Surrogate-model predictions

{"formula": "Pnma TiB(101) on P4/nmm LaCuOS(101)", "xc": "ML-r2SCAN+rVV10", "remark": "this method failed a lab check: work of separation", "W_sep [J/m2]": 2.51}
{"formula": "Zr(0001) on YAlO3(010) (orthorhombic perovskite structure)", "xc": "ML-r2SCAN+rVV10", "remark": "this method failed a lab check: a work of adhesion's change between two substrates", "W_sep [J/m2]": 3.09}
{"formula": "TmMg(100) grown on SrHfO3(101)", "xc": "ML-r2SCAN+rVV10", "remark": "this method failed a lab check: work of separation", "W_sep [J/m2]": 2.16}
{"formula": "Hf(0001) grown on RbO(011)", "xc": "ML-r2SCAN+rVV10", "remark": "this method failed a lab check: work of separation", "W_sep [J/m2]": 0.5}
{"formula": "Im-3m W(100) on F-43m ThNiSn(110)", "xc": "ML-r2SCAN+rVV10", "remark": "this method failed a lab check: work of separation", "W_sep [J/m2]": 3.67}
{"formula": "Ir(111) grown on TlI(010)", "xc": "ML-r2SCAN+rVV10", "remark": "this method failed a lab check: work of separation", "W_sep [J/m2]": 1.03}
{"formula": "Ca2Nb2O7(110) grown on HfS3(001)", "xc": "ML-r2SCAN+rVV10", "W_sep [J/m2]": 0.27}
{"formula": "rock-salt NbN(100) grown on Hf3AlN(010)", "xc": "ML-r2SCAN+rVV10", "W_sep [J/m2]": 3.33}
{"formula": "PdSe2(001) grown on CuAlTe2(001)", "xc": "ML-r2SCAN+rVV10", "W_sep [J/m2]": 0.31}
{"formula": "NiAl(110) on a spinel-type ZnAl2O4(001) substrate", "xc": "ML-r2SCAN+rVV10", "remark": "this method failed a lab check: a work of adhesion's change between two substrates", "W_sep [J/m2]": 1.15}
{"formula": "R-3m SrSn2As2(0001) on Pnma SrCaSi(001)", "xc": "ML-r2SCAN+rVV10", "remark": "this method failed a lab check: work of separation", "W_sep [J/m2]": 0.85}
{"formula": "PbI2(0001) grown on Te4O9(0001)", "xc": "ML-r2SCAN+rVV10", "W_sep [J/m2]": 0.22}
{"formula": "Rh(100) grown on SrPd5(10-10)", "xc": "ML-r2SCAN+rVV10", "W_sep [J/m2]": 3.64}
{"formula": "Ag(111) on MgCO3(10−14) (calcite structure)", "xc": "ML-r2SCAN+rVV10", "remark": "this method failed a lab check: a work of adhesion's change between two substrates", "W_sep [J/m2]": 0.47}
{"formula": "CaZn2P2(0001) grown on Cu2S(102)", "xc": "ML-r2SCAN+rVV10", "W_sep [J/m2]": 1.03}
{"formula": "Zr3Te(101) grown on Th(110)", "xc": "ML-r2SCAN+rVV10", "W_sep [J/m2]": 2.3}
{"formula": "F-43m InP(110) on Cmc21 K2S3(100)", "xc": "ML-r2SCAN+rVV10", "W_sep [J/m2]": 0.68}
{"formula": "NdZn(111) grown on body-centered cubic W(100)", "xc": "ML-r2SCAN+rVV10", "W_sep [J/m2]": 3.68}
{"formula": "YB4(001) grown on LaNbO4(110)", "xc": "ML-r2SCAN+rVV10", "remark": "this method failed a lab check: work of separation", "W_sep [J/m2]": 2.26}
{"formula": "SrHg(100) grown on Co2MnAl(100)", "xc": "ML-r2SCAN+rVV10", "W_sep [J/m2]": 2.63}
{"formula": "Cs(110) grown on TaB2(0001)", "xc": "ML-r2SCAN+rVV10", "W_sep [J/m2]": 1.31}
{"formula": "P213 PdGa(100) on Pm-3n V3Ge(100)", "xc": "ML-r2SCAN+rVV10", "W_sep [J/m2]": 3.75}
{"formula": "hexagonal La(0001) grown on NbB2(11-20)", "xc": "ML-r2SCAN+rVV10", "W_sep [J/m2]": 3.43}
{"formula": "Er2O2Se(0001) grown on CeO2(111)", "xc": "ML-r2SCAN+rVV10", "W_sep [J/m2]": 2.24}
{"formula": "A15 W(110) grown on Rb2SnCl6(110)", "xc": "ML-r2SCAN+rVV10", "remark": "this method failed a lab check: work of separation", "W_sep [J/m2]": 1.43}
{"formula": "Rh(001) on a C-terminated antiperovskite-type Ti3AlC(001) substrate", "xc": "ML-r2SCAN+rVV10", "remark": "this method has passed no lab check, and failed one on pairs that react", "W_sep [J/m2]": 4.86}
{"formula": "Im-3m Na(110) on R-3m PtCoO2(0001)", "xc": "ML-r2SCAN+rVV10", "W_sep [J/m2]": 3.38}
{"formula": "Cu3Sn(100) grown on AlPO4(10-10)", "xc": "ML-r2SCAN+rVV10", "remark": "this method failed a lab check: work of separation", "W_sep [J/m2]": 0.52}
{"formula": "Ca3SnO(110) grown on SrBiO3(010)", "xc": "ML-r2SCAN+rVV10", "W_sep [J/m2]": 2.17}
{"formula": "Mo(111) grown on CaF2(111)", "xc": "ML-r2SCAN+rVV10", "remark": "this method failed a lab check: work of separation", "W_sep [J/m2]": 0.73}
{"formula": "P-4m2 HgCdTe2(100) [zincblende (110)] on F-43m ZnSe(110)", "xc": "ML-r2SCAN+rVV10", "W_sep [J/m2]": 0.23}
{"formula": "SrPd2(100) grown on Yb(111)", "xc": "ML-r2SCAN+rVV10", "W_sep [J/m2]": 2.38}